Predictions of a model fitted to DFT (not simulated directly)

Mo2InCs2H2Br5Cl9 (space group Fmm2)
functional: ML-r2SCAN+U+rVV10
hole mass: 7 m_e